monoclinic SrMoO4 (strontium molybdate) (P2_1/c, no. 14), lanthanum at the strontium position
functional: ML-r2SCAN with HSE06 band edges
remark: further charges may be stable
(+/0) thermodynamic transition level above the valence band edge: 4.76 eV

hexagonal Ta2MoSi2 (P-6m2, no. 187), (10-10) slab
functional: ML-r²SCAN
WF: 4.74 eV

tetragonal LaY5Au4 (P4/mmm, no. 123)
functional: ML-r²SCAN
E_form: -0.71 eV per atom

orthorhombic Fe6Rh5Pd (Immm, no. 71)
functional: ML-r²SCAN
plasma energy: 5.09 eV